Estimated by a model fitted to DFT

At the surrogate HSE06 level, the La_Hf substitutional defect adjacent to one Ba atom in place of a host Hf atom in monoclinic HfO2 (remark: shallow levels aren't counted) shows a +1/0 level, VBM-referenced of 0.48 eV.
At the ML-estimated HSE06 level, interstitial Mn beside Ca replacing a Zr atom in m-ZrO2 (remark: shallow levels aren't counted) shows an energy of the +3/+2 transition above the valence band top of 0.2 eV.
According to ML-estimated HSE06, a complex of one Ge atom in place of a host Al atom and Fe at a site normally held by Al at nearest-neighbour separation in wurtzite AlN [P63mc] (remark: shallow levels aren't counted) has a transition level for 0/-2 relative to the VBM of 5.11 eV.
At the ML-HSE06 level, a nearest-neighbor pair of a Mn_i interstitial and a Li atom occupying a Si site in diamond cubic Si (remark: shallow levels aren't counted) shows a E(+1/0) − E_VBM of 0.74 eV.
At the ML-predicted HSE06 level, the Cu_Ga-F_i complex in cubic GaAs (remark: shallow levels aren't counted) shows a 0/-1 thermodynamic level (from VBM) of 0.3 eV.
At the surrogate HSE06 level, the Be_C-Ni_Si pair in 4H-SiC [P63mc] (remark: shallow levels aren't counted) shows a -2/-3 ionization level above the VBM of 3.1 eV.